Within ML-hybrid DFT (HSE06), NaLaTl2P8S23 (#15) is found to have an estimated band gap of 3.22 eV. Within ML-hybrid DFT (HSE06), VCr6Ni2O21 (#148) is found to have an estimated band gap of 1.69 eV. Within ML-hybrid DFT (HSE06), BaSr2In6O12 (#174) is found to have an estimated band gap of 3.54 eV. Within ML-hybrid DFT (HSE06), LiMgAlH6 (R3) is found to have an estimated band gap of 4.44 eV. Ba2SiP5 (Pnma) was studied in ML-hybrid DFT (HSE06), where its estimated band gap equals 1.08 eV. Within ML-hybrid DFT (HSE06), AgTaSiO5 (Pnna) is found to have an estimated band gap of 4.47 eV. BeSnAs2 (#26) was studied in ML-DD-RSH-CAM with spin-orbit coupling, where its estimated band gap equals 0.92 eV. InBi3O6 (#148) was studied in ML-hybrid DFT (HSE06), where its estimated band gap equals 3.39 eV. Within ML-G0W0 with spin-orbit coupling, Ag2MgSnSeS3 (#8) is found to have an estimated band gap of 1.61 eV. Within ML-G0W0 with spin-orbit coupling, ordered NaW1.5Mo1.5Se3 (#174) is found to have an estimated band gap of 0.54 eV. Within ML-hybrid DFT (HSE06), Mg3Al4Co2Si3O18 (#5) is found to have an estimated band gap of 4.04 eV. Within ML-HSE06+D3, VBiF8 (#12) is found to have an estimated band gap of 3.64 eV.